NaGaHfBr6 in P-31c, no. 163 | ML-r2SCAN+rVV10 | average electron effective mass: 2.34 m_0
Ba2AgAsS in P-3m1, no. 164 | ML-r2SCAN+rVV10 | average electron effective mass: 0.40 m_0
K2MnV2O7 in P-42_1m, no. 113 | ML-r2SCAN+rVV10 | average electron effective mass: 18.1 m_0
C10H10N4O6Zn in Cc, no. 9 | ML-r2SCAN+rVV10 | average electron effective mass: 8.1 m_0
TaHTeSe in R3m, no. 160 | ML-r2SCAN+rVV10 | average electron effective mass: 0.53 m_0
CaLaGaO4 in Pnma | ML-DFT-r2SCAN | average electron effective mass: 0.49 m_0
K2PtI2Cl4 in I4/mmm, no. 139 | ML-r2SCAN+rVV10 | average electron effective mass: 0.41 m_0
SrCa3SnGe3N8 in Pbca, no. 61 | ML-DFT-r2SCAN | average electron effective mass: 0.31 m_0